Machine-learning estimates, not calculations

* CuZn(110) on rock salt-type TaC(110): ML-estimated r2SCAN+rVV10 (remark: this method has passed no lab check, and failed one on pairs that react) work of separation (WoS) 3.44 J/m²
* BeP2(11-1) (C2/c) with a MgCl2(0001) (P-3m1) overlayer: ML-estimated r2SCAN+rVV10 work of interfacial separation 0.22 J/m²
* Pt2Te3(0001) (R-3m) with a NbAs(103) (I41md) overlayer: ML-estimated r2SCAN+rVV10 work of interfacial separation 0.69 J/m²
* Zr(10-10) (P63/mmc) with a V3Sb(110) (Pm-3n) overlayer: ML-estimated r2SCAN+rVV10 work of interfacial separation 4.45 J/m²
* P-3m1 Ti2O(01-11) on P-3m1 Ge2As2Te5(0001): ML-estimated r2SCAN+rVV10 (remark: this method failed a lab check: work of separation) work of interfacial separation 1.54 J/m²
* Ni3Si(110) (Pm-3m) with a ZrH2(112) (I4/mmm) overlayer: ML-estimated r2SCAN+rVV10 work of interfacial separation 4.21 J/m²
* LaRu2(111) (Fd-3m) with an Ac(100) (Fm-3m) overlayer: ML-estimated r2SCAN+rVV10 work of interfacial separation 2.23 J/m²
* GeF2(101) (P212121) with a Cu2O(111) (Pn-3m) overlayer: ML-estimated r2SCAN+rVV10 work of interfacial separation 0.77 J/m²
* ZnTe(110) (F-43m) with a CoGa(110) (Pm-3m) overlayer: ML-estimated r2SCAN+rVV10 (remark: this method failed a lab check: work of separation) work of interfacial separation 1.02 J/m²
* AlN(10-10) (P63mc) with a VP(10-10) (P63/mmc) overlayer: ML-estimated r2SCAN+rVV10 (remark: this method failed a lab check: work of separation) work of interfacial separation 1.26 J/m²
* Pm-3m CoAl(111) on P63/m Nb3S4(10-10): ML-estimated r2SCAN+rVV10 work of interfacial separation 2.65 J/m²
* SrCl2(110) (Fm-3m) with a BiInO3(010) (Pna21) overlayer: ML-estimated r2SCAN+rVV10 work of interfacial separation 0.79 J/m²
* Pnma BaCl2(100) on P42/mnm CoF2(100): ML-estimated r2SCAN+rVV10 work of interfacial separation 0.77 J/m²
* TaS2(0001) (P63/mmc) with a Ni3B(010) (Pnma) overlayer: ML-estimated r2SCAN+rVV10 work of interfacial separation 2.24 J/m²
* Bi2O2Se(101) (I4/mmm) with a NaInS2(10-11) (R-3m) overlayer: ML-estimated r2SCAN+rVV10 work of interfacial separation 0.63 J/m²
* SrF2(111) (Fm-3m) with a NiGe(101) (Pnma) overlayer: ML-estimated r2SCAN+rVV10 (remark: this method failed a lab check: work of separation) work of interfacial separation 0.36 J/m²
* CaSnO3(01-12) (R-3) with a PtP2(100) (Pa-3) overlayer: ML-estimated r2SCAN+rVV10 work of interfacial separation 1.75 J/m²
* Cr5B3(001) (I4/mcm) with a FePd(001) (P4/mmm) overlayer: ML-estimated r2SCAN+rVV10 work of interfacial separation 6.09 J/m²
* Nb3Sn(100) (Pm-3n) with a Co(111) (Fm-3m) overlayer: ML-estimated r2SCAN+rVV10 work of interfacial separation 3.59 J/m²
* ZnTiO3(0001) (R-3) with an ErMg(111) (Pm-3m) overlayer: ML-estimated r2SCAN+rVV10 (remark: this method failed a lab check: work of separation) work of interfacial separation 3.24 J/m²
* BaB2Se6(001) (Cmce) with a LaPb3(110) (Pm-3m) overlayer: ML-estimated r2SCAN+rVV10 (remark: this method failed a lab check: work of separation) work of interfacial separation 0.8 J/m²
* TiCoSb(110) (F-43m) with a PbS(100) (Fm-3m) overlayer: ML-estimated r2SCAN+rVV10 work of interfacial separation 1.47 J/m²
* CrN(100) (Fm-3m) with a CuInS2(101) (I-42d) overlayer: ML-estimated r2SCAN+rVV10 work of interfacial separation 1.11 J/m²
* Co(10-10) (P63/mmc) with a PdTe2(0001) (P-3m1) overlayer: ML-estimated r2SCAN+rVV10 work of interfacial separation 2.06 J/m²
* HfO2(210) (Pca21) with a Cr(110) (Im-3m) overlayer: ML-estimated r2SCAN+rVV10 (remark: this method failed a lab check: work of separation) work of interfacial separation 1.88 J/m²
* P42/mnm IrO2(100) on P-4m2 HgCdTe2(001) [zincblende (100)]: ML-estimated r2SCAN+rVV10 (remark: this method failed a lab check: work of separation) work of interfacial separation 0.69 J/m²
* 4H SiC(0001)A with a RbAlF4(100) (P4/mbm) overlayer: ML-estimated r2SCAN+rVV10 work of interfacial separation 1.38 J/m²
* CuGaSe2(110) (I-42d) with a Ti3AlN(100) (Pm-3m) overlayer: ML-estimated r2SCAN+rVV10 (remark: this method failed a lab check: work of separation) work of interfacial separation 1.64 J/m²
* Pm-3m TbHg(111) on Fm-3m NaI(110): ML-estimated r2SCAN+rVV10 (remark: this method failed a lab check: work of separation) work of interfacial separation 0.67 J/m²
* HfB2(0001) (P6/mmm) with a PdCu3(111) (Pm-3m) overlayer: ML-estimated r2SCAN+rVV10 work of interfacial separation 4.68 J/m²
* Re(10-10) (P63/mmc) with a Mo3Ga(110) (Pm-3n) overlayer: ML-estimated r2SCAN+rVV10 work of interfacial separation 5.19 J/m²
* CoAl(110) on B-terminated aluminium diboride-type ZrB2(0001): ML-estimated r2SCAN+rVV10 (remark: this method has passed no lab check, and failed one on pairs that react) work of separation (WoS) 4.73 J/m²